compound  symmetry  theory  mean interband ε2 from 800 to 2500 nm
Ti4CoSn  No. 124  ML-r2SCAN  38.8